HfNb2Si2 [P4/mbm], paired Hf-on-Nb and Nb-on-Hf antisites, charge: 0 by ML-r2SCAN => E_f (close antisite pair) 0.34 eV
Mo2Se3S [P3m1], S and Se on each other's sites, charge: 0 by ML-r2SCAN+rVV10 => E_f (close antisite pair) -0.11 eV
Au5Ge3 [I4/mcm], paired Ge-on-Au and Au-on-Ge antisites, charge: 0 by ML-r2SCAN => E_f (close antisite pair) 0.44 eV
La2Hf12Ta4NbN15 [Pm], paired Hf-on-Nb and Nb-on-Hf antisites, charge: 0 by ML-r2SCAN => E_f (close antisite pair) -0.32 eV
PdGa3 [Pmmn], paired Ga-on-Pd and Pd-on-Ga antisites, charge: 0 by ML-r2SCAN => E_f (close antisite pair) 0.96 eV
Ti2B [I4/mcm], paired B-on-Ti and Ti-on-B antisites, charge: 0 by ML-r2SCAN => E_f (close antisite pair) 4.99 eV
Ba2PaP3 [C2/m], paired Ba-on-Pa and Pa-on-Ba antisites, charge: 0 by ML-r2SCAN+rVV10 => E_f (close antisite pair) 2.17 eV
TiNi3B2 [P6422], paired Ti-on-Ni and Ni-on-Ti antisites, charge: 0 by ML-r2SCAN => E_f (close antisite pair) 1.88 eV